Surrogate-model predictions

- Cr2AlC(0001) (P6_3/mmc) with a PaIr3(100) (Pm-3m) overlayer: estimated r²SCAN+rVV10 work of separation W_sep 5.47 J m-2
- K2S3(010) (Cmc2_1) with a ZnTe(110) (F-43m) overlayer: estimated r²SCAN+rVV10 work of separation W_sep 0.38 J m-2
- IrO2(100) (P4_2/mnm) with a Nb3B2(110) (P4/mbm) overlayer: estimated r²SCAN+rVV10 work of separation W_sep 5.68 J m-2
- R3m Sb2TeSe2(0001) on R-3c AlF3(01-12): estimated r²SCAN+rVV10 work of separation W_sep 0.21 J m-2
- Cd(0001) on SnO2(101) (rutile structure): estimated r²SCAN+rVV10 (remark: this method failed a lab check: a work of adhesion's change between two substrates) work of separation W_sep 1.15 J m-2
- Y2MoO6(110) (C2/c) with a NdHg(111) (Pm-3m) overlayer: estimated r²SCAN+rVV10 (remark: this method failed a lab check: work of separation) work of separation W_sep 1.88 J m-2
- Li2S(111) (Fm-3m) with a Cd(0001) (P6_3/mmc) overlayer: estimated r²SCAN+rVV10 (remark: this method failed a lab check: work of separation) work of separation W_sep 0.39 J m-2
- Nb(111) (Im-3m) with a Fe(111) (Im-3m) overlayer: estimated r²SCAN+rVV10 work of separation W_sep 4.78 J m-2
- P-6m2 NbN(10-10) on Fm-3m PtSn2(110): estimated r²SCAN+rVV10 work of separation W_sep 1.1 J m-2
- BaSnO3(110) (Pm-3m) with a Co(10-10) (P6_3/mmc) overlayer: estimated r²SCAN+rVV10 (remark: this method failed a lab check: work of separation) work of separation W_sep 2.25 J m-2
- Ca2Si(100) (Pnma) with a Cu(111) (Fm-3m) overlayer: estimated r²SCAN+rVV10 (remark: this method failed a lab check: work of separation) work of separation W_sep 1.44 J m-2
- In(101) (I4/mmm) with a NbB(111) (Cmcm) overlayer: estimated r²SCAN+rVV10 work of separation W_sep 2.4 J m-2
- Tm(10-10) (P6_3/mmc) with a TaSb2(20-1) (C2/m) overlayer: estimated r²SCAN+rVV10 work of separation W_sep 2.6 J m-2
- Ni2B(110) (I4/mcm) with a HfB2(0001) (P6/mmm) overlayer: estimated r²SCAN+rVV10 work of separation W_sep 5.31 J m-2
- Ta2Se(001) (P4/nmm) with a Hf3Si2(110) (P4/mbm) overlayer: estimated r²SCAN+rVV10 work of separation W_sep 1.97 J m-2
- SrMoO4(001) (I4_1/a) with a Ta(100) (Im-3m) overlayer: estimated r²SCAN+rVV10 (remark: this method failed a lab check: work of separation) work of separation W_sep 1.89 J m-2
- Pm-3m VIr3(110) on Pnma Ni2Ge(100): estimated r²SCAN+rVV10 work of separation W_sep 4.55 J m-2
- TiN(001) on Ga-terminated Ti2GaC(0001) (211 MAX structure): estimated r²SCAN+rVV10 (remark: this method has passed no lab check, and failed one on pairs that react) work of separation W_sep 1.45 J m-2
- Cu2ZnGeSe4(101) (I-42m) with a TaB2(10-11) (P6/mmm) overlayer: estimated r²SCAN+rVV10 (remark: this method failed a lab check: work of separation) work of separation W_sep 1.26 J m-2
- MoTe2(0001) (P6_3/mmc) with a ThN(100) (Fm-3m) overlayer: estimated r²SCAN+rVV10 (remark: this method failed a lab check: work of separation) work of separation W_sep 1.07 J m-2
- WSe2(0001) (P6_3/mmc) with a Co(0001) (P6_3/mmc) overlayer: estimated r²SCAN+rVV10 (remark: this method failed a lab check: work of separation) work of separation W_sep 0.88 J m-2
- YPO4(100) (I4_1/amd) with a V2O5(001) (P2_1/m) overlayer: estimated r²SCAN+rVV10 work of separation W_sep 0.54 J m-2
- La2O3(0001) (P-3m1) with a RbDyO2(0001) (R-3m) overlayer: estimated r²SCAN+rVV10 work of separation W_sep 0.23 J m-2
- TiNiSn(110) (F-43m) with a Nb(110) (Im-3m) overlayer: estimated r²SCAN+rVV10 (remark: this method failed a lab check: work of separation) work of separation W_sep 3.71 J m-2
- SnS(100) (Pnma) with a SrCN2(01-12) (R-3m) overlayer: estimated r²SCAN+rVV10 work of separation W_sep 0.39 J m-2
- Co(110) (Fm-3m) with a TbZn(110) (Pm-3m) overlayer: estimated r²SCAN+rVV10 work of separation W_sep 3.69 J m-2
- Pnma Ni2Si(001) on Pnma Sr3SiO(100): estimated r²SCAN+rVV10 (remark: this method failed a lab check: work of separation) work of separation W_sep 1.9 J m-2
- Fd-3m PrPt2(110) on P63/mmc Ta2GaC(0001): estimated r²SCAN+rVV10 work of separation W_sep 4.2 J m-2
- LaAsTe(001) (Pnma) with a Ca(110) (Fm-3m) overlayer: estimated r²SCAN+rVV10 (remark: this method failed a lab check: work of separation) work of separation W_sep 1.39 J m-2
- PtSi(100) (Pnma) with a PdTe2(0001) (P-3m1) overlayer: estimated r²SCAN+rVV10 work of separation W_sep 1.3 J m-2
- Fd-3m LuRh2(110) on Fd-3m YNi2(110): estimated r²SCAN+rVV10 work of separation W_sep 4.84 J m-2
- SrO(100) (Fm-3m) with a TaSb2(20-1) (C2/m) overlayer: estimated r²SCAN+rVV10 (remark: this method failed a lab check: work of separation) work of separation W_sep 0.59 J m-2